Estimated by a model fitted to DFT

surrogate HSE06 hybrid DFT gives a magnesium atom occupying an aluminum lattice site next to a carbon atom occupying an oxygen lattice site in theta-Al2O3 an E_bind for (C_O–Mg_Al)^2- formed from C_O^- + Mg_Al^- (positive = bound) of -0.99 eV.
ML-HSE06 hybrid DFT predicts that a sulfur atom occupying an oxygen lattice site next to a lithium atom occupying an indium lattice site in bixbyite In2O3 (remark: shallow levels aren't counted) has a (0/2-) thermodynamic transition level above the valence band edge of 2.54 eV.
ML-predicted HSE06 hybrid DFT gives the iodine–vacancy pair moving on the oxygen sublattice in monoclinic ZrO2 (+3 charge state) a migration barrier of 2.45 eV.
ML-estimated HSE06 hybrid DFT gives a molybdenum atom occupying a hafnium lattice site next to a barium atom occupying a hafnium lattice site in baddeleyite-type HfO2 (remark: shallow levels aren't counted) a (0/-) thermodynamic transition level above the valence band edge of 3.15 eV.
ML-estimated HSE06 hybrid DFT predicts that a zirconium atom occupying an aluminum lattice site next to an indium atom occupying an aluminum lattice site in AlN has an E_bind for Fermi energy at the conduction band edge (positive = bound) of 0.28 eV.
ML-estimated HSE06 hybrid DFT gives a cobalt interstitial next to a substitutional copper dopant in Si an E_bind for neutral pair from neutral constituents (positive = bound) of 1.69 eV.
surrogate HSE06 hybrid DFT predicts that a tin atom occupying a gallium lattice site next to a phosphorus atom occupying a gallium lattice site in monoclinic Ga2O3 (remark: shallow levels aren't counted) has a (3+/+) thermodynamic transition level above the valence band edge of 3.27 eV.
ML-predicted HSE06 hybrid DFT predicts that a gallium atom occupying an oxygen lattice site next to a chlorine atom occupying an oxygen lattice site in rutile (TiO2) has an E_bind for (Cl_O–Ga_O)^6+ formed from Cl_O^+ + Ga_O^5+ (positive = bound) of 0.12 eV.
estimated HSE06 hybrid DFT gives an yttrium atom occupying a strontium lattice site next to a nitrogen atom occupying an oxygen lattice site in antiferrodistortive SrTiO3 (remark: shallow levels aren't counted) a (4+/3+) thermodynamic transition level above the valence band edge of 1.46 eV.
ML-predicted HSE06 hybrid DFT gives Fe migration by the interstitial mechanism in LaAlO3 (space group R-3c) (rhombohedral, charge +3) a migration barrier of 1.86 eV.
estimated HSE06 hybrid DFT gives a rhenium atom occupying a hafnium lattice site next to an arsenic atom occupying an oxygen lattice site in HfZrO4 (space group Pc, #7) (chemically ordered alloy) an E_bind for Fermi energy at the conduction band edge (positive = bound) of 0.2 eV.
ML-predicted HSE06 hybrid DFT predicts that a manganese atom occupying a germanium lattice site next to an arsenic atom occupying a germanium lattice site in rutile GeO2 has an E_bind for (As_Ge–Mn_Ge)^+ formed from As_Ge^+ + Mn_Ge^0 (positive = bound) of 0.21 eV.
estimated HSE06 hybrid DFT gives a chlorine interstitial next to a silicon atom occupying a beryllium lattice site in bromellite (BeO) (remark: shallow levels aren't counted) a (2+/+) thermodynamic transition level below the conduction band edge of 5.9 eV.
ML-estimated r2SCAN meta-GGA predicts that the silicon–vacancy pair moving on the zinc sublattice in zinc blende ZnS (-2 charge state) has a migration barrier of 1.69 eV.
ML-estimated HSE06 hybrid DFT gives a substitutional zinc dopant next to a substitutional lanthanum dopant in Ge an E_bind for (La_Ge–Zn_Ge)^0 formed from La_Ge^+ + Zn_Ge^2- + h⁺ (positive = bound) of 1.43 eV.
ML-predicted r2SCAN meta-GGA predicts that vanadium diffusing interstitially in rhombohedral LiTaO3 (+5 charge state) has a migration barrier of 3.1 eV.
ML-estimated HSE06 hybrid DFT predicts that an yttrium atom occupying a gallium lattice site next to an oxygen atom occupying an arsenic lattice site in GaAs has an E_bind for Fermi energy at the conduction band edge (positive = bound) of 1.14 eV.
estimated HSE06 hybrid DFT predicts that a sodium atom occupying a silicon lattice site next to a magnesium atom occupying a silicon lattice site in β-Si3N4 has an E_bind for (Mg_Si–Na_Si)^4- formed from Mg_Si^2- + Na_Si^2- (positive = bound) of -1.35 eV.
estimated HSE06 hybrid DFT gives tungsten diffusing interstitially in CdTe (+2 charge state) a migration barrier of 1.13 eV.
ML-predicted HSE06 hybrid DFT predicts that a missing nitrogen atom next to a chlorine atom occupying a nitrogen lattice site in GaN has an E_bind for Fermi energy at mid-gap (positive = bound) of -0.58 eV.
ML-HSE06 hybrid DFT gives Be on Si's site next to interstitial Co in 4H-SiC (space group P63mc) an E_bind for (Be_Si–Co_i)^+ formed from Be_Si^- + Co_i^2+ (positive = bound) of 2.62 eV.
surrogate HSE06 hybrid DFT gives a lithium interstitial next to a nitrogen atom occupying an oxygen lattice site in hexagonal La2O3 (remark: shallow levels aren't counted) a (5+/3+) thermodynamic transition level above the valence band edge of 1.64 eV.
ML-predicted HSE06 hybrid DFT gives a scandium atom occupying an indium lattice site next to a magnesium atom occupying a gallium lattice site in CuAu-I ordered InGaAs2 (chemically ordered alloy) an E_bind for Fermi energy at the conduction band edge (positive = bound) of -0.02 eV.
estimated HSE06 hybrid DFT predicts that a copper atom occupying a tungsten lattice site next to a carbon atom occupying a sulfur lattice site in 2H-WS2 has an E_bind for Fermi energy at mid-gap (positive = bound) of 0.44 eV.
surrogate HSE06 hybrid DFT gives a potassium interstitial next to a missing silicon atom in alpha-quartz SiO2 (remark: shallow levels aren't counted) a (2-/3-) thermodynamic transition level above the valence band edge of 5.34 eV.
ML-estimated HSE06 hybrid DFT predicts that a niobium atom occupying a silicon lattice site next to an iron atom occupying a silicon lattice site in sinoite (Si2N2O) has an E_bind for Fermi energy at the valence band edge (positive = bound) of 0.32 eV.
estimated HSE06 hybrid DFT gives a nitrogen interstitial next to a substitutional selenium dopant in diamond (C) (remark: shallow levels aren't counted) a (+/0) thermodynamic transition level below the conduction band edge of 1.51 eV.
ML-predicted r2SCAN meta-GGA predicts that the germanium–vacancy pair moving on the calcium sublattice in fluorite-type CaF2 (-2 charge state) has a migration barrier of 1.71 eV.
estimated HSE06 hybrid DFT predicts that a tin atom occupying a cerium lattice site next to a boron atom occupying a cerium lattice site in fluorite CeO2 has an E_bind for (B_Ce–Sn_Ce)^2+ formed from B_Ce^2+ + Sn_Ce^0 (positive = bound) of 0.65 eV.
ML-HSE06 hybrid DFT gives an oxygen interstitial next to a manganese interstitial in zinc blende SiGe (space group F-43m, #216) (chemically ordered alloy) (remark: shallow levels aren't counted) a (+/0) thermodynamic transition level above the valence band edge of 0.93 eV.
ML-predicted HSE06 hybrid DFT predicts that B on Zn's site next to interstitial Zn in InGaZnO4 (space group P2/m) (an ordered alloy) (remark: shallow levels aren't counted) has a (3+/+) thermodynamic transition level above the valence band edge of 2.3 eV.
ML-estimated HSE06 hybrid DFT gives a magnesium atom occupying a tin lattice site next to a silver atom occupying a tin lattice site in rutile SnO2 (space group P4_2/mnm, #136) (remark: shallow levels aren't counted) a (-/2-) thermodynamic transition level above the valence band edge of 1.54 eV.